Estimates from a network trained on simulations for possibly hypothetical materials (not simulated directly)

Formula, Theory, Remark, Mass density (ρ) [g/cm3]
amorphous Ge66La14Zr11Si9 oxide, ML-r2SCAN+rVV10, a learned potential made the glass, 4.43
glassy GeSiTe (atomic ratio Ge:Si:Te = 25:29:46), ML-r2SCAN+rVV10, a learned potential made the glass, 4.64
amorphous S93Te7 oxide, ML-r2SCAN+rVV10, a learned potential made the glass, 3.12
glassy SiTeSeS (atomic ratio Si:Te:Se:S = 34:19:31:16), ML-r2SCAN+rVV10, a learned potential made the glass, 3.25
glassy TaTeSe (atomic ratio Ta:Te:Se = 38:15:47), ML-r2SCAN+rVV10, a learned potential made the glass, 8.41
melt-quenched amorphous CoZrBP (atomic ratio Co:Zr:B:P = 71:4:19:6), ML-r2SCAN meta-GGA, a learned potential made the glass, 8.04
"glassy Hf–Zr–Ti–O (15.3 at.% Hf, 12.3 at.% Zr, 5.7 at.% Ti and 66.7 at.% O)", ML-r2SCAN+rVV10, a learned potential made the glass, 7.13
amorphous Al53Hf32Y10Sr5 oxide, ML-r2SCAN+rVV10, a learned potential made the glass, 5.80
"glassy Zn–Ta–W–Sn–O (12.4 at.% Zn, 9 at.% Ta, 7.7 at.% W, 4.3 at.% Sn and 66.6 at.% O)", ML-r2SCAN+rVV10, a learned potential made the glass, 6.64
amorphous Al59Ta41 oxide, ML-r2SCAN+rVV10, a learned potential made the glass, 5.63
melt-quenched amorphous CoTi (atomic ratio Co:Ti = 91:9), ML-r2SCAN meta-GGA, a learned potential made the glass, 8.47
amorphous W35B58N7, ML-r2SCAN meta-GGA, a learned potential made the glass, 11.90